Surrogate-model predictions for possibly hypothetical materials.

compound & theory & remark & VBM of AlN relative to Sm₂O₂S [eV] \\
\hline
P63mc AlN(10-10) on P-3m1 Sm2O2S(0001) & ML-r2SCAN+rVV10 with HSE06 band edges & 4f levels left out & 0.0 \\